Estimates for ideal, clean interfaces

Calculations on Ti3Ge(110) on Te2O5(001) with estimated r²SCAN+rVV10 (remark: this method failed a lab check: work of separation) yield a work of separation per unit area of 3.42 J/m2.
With estimated r²SCAN+rVV10, we obtain for Cu(100) on LiH(100) (remark: this method failed a lab check: work of separation) a work of separation per unit area of 0.91 J/m2.
Calculations on Cu(001)/molybdite-type MoO3(100) with estimated r²SCAN+rVV10 (remark: this method failed a lab check: a work of adhesion's change between two substrates) yield an interface separation energy of 1.13 J/m2.
Calculations on Sc(0001)/fluorite-type CeO2(110) with estimated r²SCAN+rVV10 (remark: this method failed a lab check: a work of adhesion's change between two substrates) yield an interface separation energy of 4.03 J/m2.
With estimated r²SCAN+rVV10, we obtain for Cr(110) on BaO(001) (rock salt structure) (remark: this method failed a lab check: a work of adhesion's change between two substrates) an interface separation energy of 1.03 J/m2.
With estimated r²SCAN+rVV10, we obtain for rock-salt NbN(100) on Na3OCl(100) (remark: this method failed a lab check: work of separation) a work of separation per unit area of 1.84 J/m2.
Calculations on NdCd(110) on BaMoO4(001) with estimated r²SCAN+rVV10 (remark: this method failed a lab check: work of separation) yield a work of separation per unit area of 1.21 J/m2.
Calculations on Ni3Se2(10-11) on PbTe(100) with estimated r²SCAN+rVV10 (remark: this method failed a lab check: work of separation) yield a work of separation per unit area of 0.53 J/m2.
With estimated r²SCAN+rVV10, we obtain for C2/m CuAl(001) on P4/nmm Bi2OS2(001) (remark: this method failed a lab check: work of separation) a work of separation per unit area of 0.98 J/m2.
Calculations on I-4 Ni3P(110) on Pa-3 PtAs2(110) with estimated r²SCAN+rVV10 (remark: this method failed a lab check: work of separation) yield a work of separation per unit area of 2.21 J/m2.
With estimated r²SCAN+rVV10, we obtain for Ta4N5(100) on TiSi2(010) (Fddd) a work of separation per unit area of 2.63 J/m2.
Calculations on RuB2(100) on Pt(110) with estimated r²SCAN+rVV10 yield a work of separation per unit area of 4.73 J/m2.
With estimated r²SCAN+rVV10, we obtain for Pd(001)/fluorite-type CdF2(110) (remark: this method failed a lab check: a work of adhesion's change between two substrates) an interface separation energy of 1.19 J/m2.
With estimated r²SCAN+rVV10, we obtain for InBi(102) on NbPd3(112) a work of separation per unit area of 2.03 J/m2.
With estimated r²SCAN+rVV10, we obtain for CoB(001) on Pt2Si(101) a work of separation per unit area of 3.28 J/m2.
With estimated r²SCAN+rVV10, we obtain for Ti3AlC2(0001) on MgB9N(0001) (remark: this method failed a lab check: work of separation) a work of separation per unit area of 3.51 J/m2.
With estimated r²SCAN+rVV10, we obtain for Ta4AlC3(0001) on BaTe(100) (remark: this method failed a lab check: work of separation) a work of separation per unit area of 1.26 J/m2.
With estimated r²SCAN+rVV10, we obtain for MoP2(111) on LuRh2(111) a work of separation per unit area of 3.61 J/m2.
With estimated r²SCAN+rVV10, we obtain for CuAu(101)/lithium niobate-type LiNbO3(11−20) (remark: this method failed a lab check: a work of adhesion's change between two substrates) an interface separation energy of 1.05 J/m2.
Calculations on Ag3Sn(100) on Cu(110) with estimated r²SCAN+rVV10 yield a work of separation per unit area of 2.43 J/m2.
With estimated r²SCAN+rVV10, we obtain for HfW2(110) on Cr(110) a work of separation per unit area of 4.6 J/m2.
With estimated r²SCAN+rVV10, we obtain for Cr(110)/scheelite-type BaWO4(101) (remark: this method failed a lab check: a work of adhesion's change between two substrates) an interface separation energy of 0.7 J/m2.
Calculations on Ir(100) on Sr(10-10) with estimated r²SCAN+rVV10 yield a work of separation per unit area of 3.26 J/m2.
Calculations on Nb3B2(111) on Ti5Al2C3(0001) with estimated r²SCAN+rVV10 yield a work of separation per unit area of 4.69 J/m2.
Calculations on Rh2P(110) on GeSe(100) with estimated r²SCAN+rVV10 (remark: this method failed a lab check: work of separation) yield a work of separation per unit area of 1.22 J/m2.
Calculations on TiSb2(110) on PtSe2(0001) with estimated r²SCAN+rVV10 yield a work of separation per unit area of 0.7 J/m2.
Calculations on Tl(0001)/FeSi-type RhSi(001) with estimated r²SCAN+rVV10 (remark: this method has passed no lab check, and failed one on pairs that react) yield an interface separation energy of 1.47 J/m2.
With estimated r²SCAN+rVV10, we obtain for HfRu(110) on Pt(100) a work of separation per unit area of 5.38 J/m2.
Calculations on K3AuO(100) on CdP2(010) with estimated r²SCAN+rVV10 yield a work of separation per unit area of 1.54 J/m2.
Calculations on Tb2O2Te(101) on Bi2O2S(110) with estimated r²SCAN+rVV10 yield a work of separation per unit area of 1.4 J/m2.
With estimated r²SCAN+rVV10, we obtain for SmRh(111) on BaSnO3(100) (remark: this method failed a lab check: work of separation) a work of separation per unit area of 3.19 J/m2.
With estimated r²SCAN+rVV10, we obtain for P-3m1 AgScSe2(10-12) on P63/mmc MgMoN2(0001) a work of separation per unit area of 1.42 J/m2.